# Neural-network predictions for known or invented materials (not simulated directly)

ML-r2SCAN+rVV10 run on P31c Ge3N4(10-10) on P21/m PbTi3O7(001) (remark: this method failed a lab check) finished: work of separation W_sep = 1.7 J/m^2